Properties predicted by machine learning for materials that may not exist (not first-principles results)

With ML-r²SCAN, we obtain for a neutral Se vacancy in InSbSe (P4/nmm) (Se-rich) a defect formation energy of 2.21 eV.
With ML-r²SCAN+U, we obtain for cubic Ba5CeFe3O14Pa (Fm-3m, No. 225) an effective mass of a hole (m*h) of 2.11 m0.
Calculations on the orthorhombic Ag2GeSe2Te2Zn(010) surface (Pmn2_1, No. 31) with ML-r²SCAN yield a surface formation energy of 0.17 J/m2.
With ML-r²SCAN, we obtain for trigonal Mg8Rh16Sc3Sn4Zr (P3m1, No. 156) a rigidity modulus of 72 GPa.
Calculations on a trigonal SiO2(01-11)/HgCdTe2(100) [zincblende (110)] heterostructure with ML-r²SCAN+rVV10 with HSE06 band edges yield a valence band step from HgCdTe2 to SiO2 of -3.75 eV.
Calculations on the tetragonal Al2CoMn(102) surface (P4/mmm, No. 123) with ML-BEEF-vdW, on RPBE's structures yield an adsorption energy ΔE_S calculated with the BEEF-vdW functional of -1.99 eV.
Calculations on SrAl5 (Cmcm) with ML-r²SCAN yield a rigidity modulus of 27.4 GPa.
With ML-HSE06 with spin–orbit coupling, we obtain for Al0.875Ga0.125N/In0.375Ga0.625N on GaN(0001) (remark: this method failed a lab check) a valence band step from In0.375Ga0.625N to Al0.875Ga0.125N of -0.88 eV.